Estimated by a model fitted to DFT

cubic Fe₄N(110) on an antifluorite Mg₂Si(111) substrate was studied in surrogate r2SCAN+rVV10 (remark: this method failed a lab check: work of separation), where its interface separation energy equals 2.17 J/m^2. cubic TiC(100) on a tetragonal Zr₂Si(001) substrate was studied in surrogate r2SCAN+rVV10, where its interface separation energy equals 3.8 J/m^2. Fm-3m Al(110) on P21/m ZrSe3(101) was studied in surrogate r2SCAN+rVV10 (remark: this method failed a lab check: work of separation), where its interface separation energy equals 1.1 J/m^2. α-Ti₃SiC₂(0001) on a hexagonal Cr₂AlC(0001) substrate was studied in surrogate r2SCAN+rVV10, where its interface separation energy equals 4.79 J/m^2. Within surrogate r2SCAN+rVV10, cubic ScAl₃(100) on a tetragonal Pd₄S(001) substrate is found to have an interface separation energy of 4.53 J/m^2. Sc(0001) on ScB2(10−11) (aluminium diboride structure) was studied in surrogate r2SCAN+rVV10 (remark: this method has passed no lab check, and failed one on pairs that react), where its work of interfacial separation per unit area equals 3.09 J/m^2. Within surrogate r2SCAN+rVV10, hexagonal NbN(101̄2) on a hexagonal Mo₂GaC(101̄2) substrate is found to have an interface separation energy of 3.93 J/m^2. rhombohedral B₆As(011̄2) on a tetragonal CsAgO(100) substrate was studied in surrogate r2SCAN+rVV10, where its interface separation energy equals 1.13 J/m^2. Pm-3m ErMg(100) on I-42d AgAlTe2(110) was studied in surrogate r2SCAN+rVV10 (remark: this method failed a lab check: work of separation), where its interface separation energy equals 2.13 J/m^2. Within surrogate r2SCAN+rVV10, the TiAl(101)/Y-terminated YB₂(0001) interface (remark: this method has passed no lab check, and failed one on pairs that react) is found to have a work of interfacial separation per unit area of 2.6 J/m^2. I4/mmm TiGa3(112) on Fm-3m HfN(100) was studied in surrogate r2SCAN+rVV10, where its interface separation energy equals 2.14 J/m^2. NaCl-type ThGe(100) on a hexagonal Re(101̄0) substrate was studied in surrogate r2SCAN+rVV10, where its interface separation energy equals 3.82 J/m^2.